Output of a DFT surrogate for known or invented materials (not calculations):

Crystal & Method & Remark & Ideal work of separation [J/m²] \\
\hline
YGe$_3$ (010) (Cmcm)/Cu (100) (Fm$\bar{3}$m), coincidence cell 2 & ML-r²SCAN+rVV10 & this method failed a lab check & 2.9 \\